Estimates for ideal, clean interfaces

We ran ML-r2SCAN+rVV10 on Pnma MoGe2(101) on P6/mmm ZrB2(11-20) and found that its work of interfacial separation is 3.84 J m⁻². When GaP(100) [F-43m] grown on Rb2O(100) [Fm-3m] is calculated with ML-r2SCAN+rVV10, the work of interfacial separation is 0.51 J m⁻². We ran ML-r2SCAN+rVV10 on Pt(111) on TaSi2(11−21) (C40 structure) (remark: this method has passed no lab check, and failed one on pairs that react) and found that its work of separation (WoS) is 4.84 J m⁻². When Pm-3m FeRh(100) on Ibam SiSe2(010) is calculated with ML-r2SCAN+rVV10 (remark: this method failed a lab check: work of separation), the work of interfacial separation is 1.88 J m⁻².